# A fitted model's guesses for materials that may not exist (not first-principles results)

Hf2RuBi2 (I4/mmm)
functional: ML-r2SCAN
plasma frequency: 4.22 eV

Pt3N2 (No. 127)
functional: ML-r2SCAN
plasma frequency: 4.14 eV

Ru8Ga4Sn9 (No. 15)
functional: ML-r2SCAN
plasma frequency: 1.34 eV

SiNi12Sn3 (No. 123)
functional: ML-r2SCAN
plasma frequency: 1.99 eV